Estimates for ideal, clean interfaces

Q: What does surrogate r2SCAN+rVV10 give for hexagonal TiB$_2$(10$\bar{1}$2) deposited on tetragonal MnGa(001)?
A: The work of separation is 4.6 J/m².

Task: estimate the surrogate r2SCAN+rVV10 result for P63/mmc Ho(0001) on Pnma Ru4Si3(001).
Answer: work of separation 4 J/m²